ScHf₃Os₄ (Im3̄m, cubic) / ML-r2SCAN / Drude plasma frequency 5.45 eV
Ni₅AuBi₂ (Immm, orthorhombic) / ML-r2SCAN / Drude plasma frequency 3.80 eV
ZnRh₂Si₂ (I4/mmm, tetragonal) / ML-r2SCAN / Drude plasma frequency 4.80 eV
CoZr₂Ru₂ (P4/mbm, tetragonal) / ML-r2SCAN / Drude plasma frequency 3.14 eV
AlCo₃Ni₃As (P3̄m1, trigonal) / ML-r2SCAN / Drude plasma frequency 3.89 eV
La2Ni3GaGe4 (P-4m2) / ML-r2SCAN / Drude plasma frequency 4.05 eV
Y₃RuCo₆Ni₂ (Pmmn, orthorhombic) / ML-r2SCAN / Drude plasma frequency 2.59 eV
LaMnAs₂ (I4/mmm, tetragonal) / ML-r2SCAN / Drude plasma frequency 3.47 eV
Ba3Mg3Zn2Au4 (I4) / ML-r2SCAN / Drude plasma frequency 3.29 eV
Sc₇Ni₂S₂ (Imm2, orthorhombic) / ML-r2SCAN / Drude plasma frequency 2.00 eV
Y24Zn21Ag8Ge16Au3 (P3m1) / ML-r2SCAN / Drude plasma frequency 1.86 eV
YMg2Al4NiIr2 (P-3m1) / ML-r2SCAN / Drude plasma frequency 4.63 eV